Estimates for ideal, clean interfaces

1. cubic V3Si(100) on an orthorhombic Pd3S(111) substrate: ML-estimated r²SCAN+rVV10 ideal work of separation (W_sep) 4.35 J/m²
2. cubic Ir(100) on a tetragonal Cu2WS4(001) substrate: ML-estimated r²SCAN+rVV10 (remark: this method failed a lab check: work of separation) ideal work of separation (W_sep) 1.95 J/m²
3. cubic SrTiO3(110) on a 2H-AgAlO2(10-10) substrate: ML-estimated r²SCAN+rVV10 ideal work of separation (W_sep) 0.86 J/m²
4. P63/mmc TaS2(0001) on P63/mmc Ru2B3(10-10): ML-estimated r²SCAN+rVV10 ideal work of separation (W_sep) 2.04 J/m²
5. Ruddlesden-Popper Ca3Ti2O7(100) on a monoclinic HfSe3(101) substrate: ML-estimated r²SCAN+rVV10 ideal work of separation (W_sep) 0.48 J/m²
6. cubic SnF3(111) on an orthorhombic BaCO3(001) substrate: ML-estimated r²SCAN+rVV10 ideal work of separation (W_sep) 0.65 J/m²
7. Ta(110)/VSi-terminated A15-structured V3Si(001) interface: ML-estimated r²SCAN+rVV10 (remark: this method has passed no lab check, and failed one on pairs that react) separation work 4.9 J/m²
8. hexagonal Ti5Si3(10-11) on an orthorhombic Ba2ZnBi2(110) substrate: ML-estimated r²SCAN+rVV10 (remark: this method failed a lab check: work of separation) ideal work of separation (W_sep) 1.63 J/m²
9. bcc W(110) on a cubic TiPtGe(100) substrate: ML-estimated r²SCAN+rVV10 (remark: this method failed a lab check: work of separation) ideal work of separation (W_sep) 3.92 J/m²
10. trigonal La2O3(0001) on a rock-salt TmN(100) substrate: ML-estimated r²SCAN+rVV10 ideal work of separation (W_sep) 1.1 J/m²
11. C15 MgCu2(110) on a cubic V3Si(110) substrate: ML-estimated r²SCAN+rVV10 ideal work of separation (W_sep) 4.76 J/m²
12. orthorhombic PdSi(101) on a rhombohedral KBrO3(11-20) substrate: ML-estimated r²SCAN+rVV10 (remark: this method failed a lab check: work of separation) ideal work of separation (W_sep) 1.16 J/m²